Surrogate-model predictions

estimated HSE06 predicts that Sn on Zr's site next to Y on Zr's site in monoclinic ZrO2 in P21/c has a binding energy of the complex for Fermi level at the host's own trapped hole's level (energy released on pairing) of 0.19 eV.

ML-HSE06 predicts that the Li_{i}–Al_{C} complex in C in Fd-3m has a binding energy of the complex for (Al_{C}–Li_{i})^{0} formed from Al_{C}^{-1} + Li_{i}^{+1} (energy released on pairing) of 1.92 eV.

ML-estimated HSE06 gives the S_{O}–Na_{Hf} complex in baddeleyite-type HfO2 a binding energy of the complex for (Na_{Hf}–S_{O})^{-3} formed from Na_{Hf}^{-3} + S_{O}^{0} (energy released on pairing) of 0.8 eV.

estimated HSE06 predicts that a complex of a vanadium interstitial and substitutional Be on the Si site in 4H-SiC in P63mc has a binding energy of the complex for (Be_{Si}–vanadium_{i})^{0} formed from Be_{Si}^{-2} + vanadium_{i}^{+2} (energy released on pairing) of 3.44 eV.